Calculated results with some random noise added

[approximate HSE06] B1 MgO, vacancy left by a missing Mg atom adjacent to the N-on-O substitution (remark: N_O–v_Mg can rearrange into a lower defect): binding energy for all-neutral constituents = 2.31 eV
[approximate HSE06] rutile GeO2 (P42/mnm), F at an O site paired with a Ge vacancy (remark: F_O–v_Ge(+2) can rearrange into a lower defect; the host may rearrange around F_O–v_Ge(+2); a lower state of F_O–v_Ge(+2) may be missing; F_O–v_Ge can rearrange into a lower defect; v_Ge(0) can rearrange into a lower defect; the host may rearrange around v_Ge(0); v_Ge can rearrange into a lower defect): binding energy of the complex formed via F_O(+1) + v_Ge(0) + h⁺ → F_O–v_Ge(+2) = 1.86 eV